- ordered AlAs0.875P0.125 (F-43m), Al diffusion via vacancies, ion charge: 3, path: the easiest: ML-r²SCAN+rVV10 on a learned potential's paths Em 1.92 eV
- NaHgSCl (Pmma), Na diffusing interstitially, ion charge: 1, path: the easiest: ML-r²SCAN+rVV10 on a learned potential's paths Em 0.21 eV